Machine-learning estimates, not calculations

2H-aluminum nitride, Mn_Al-Mn_Al associate; ML-HSE06; binding energy Eb for Mn_Al^{•} + Mn_Al^{•} → (Mn_Al-Mn_Al)^{••} (isolated defects minus complex): -0.12 eV
alpha-Al2O3 (space group R-3c), Sc on Al's site next to interstitial N; ML-HSE06 (remark: shallow levels aren't counted); (0/+) level relative to the valence band maximum: 2.74 eV